formula; functional; remark; Ec − EF at the interface [eV]
P63/mmc Ti3SiC2(0001) on Fdd2 PdF4(010); ML-r2SCAN+rVV10 with HSE06 band edges; this method failed a lab check; 1.02
tetragonal Nb5Ge3(110) contact to cubic BaZrO3(110), lattice match 2; ML-r2SCAN+rVV10 with HSE06 band edges; this method failed a lab check; 0.43
fcc Ni(110) contact to rhombohedral RbSmO2(10-14); ML-r2SCAN+rVV10 with HSE06 band edges; "this method failed a lab check; 4f levels left out"; 1.60
cubic LaPd3(111) contact to perovskite CaSnO3(001); ML-r2SCAN+rVV10 with HSE06 band edges; this method failed a lab check; 0.56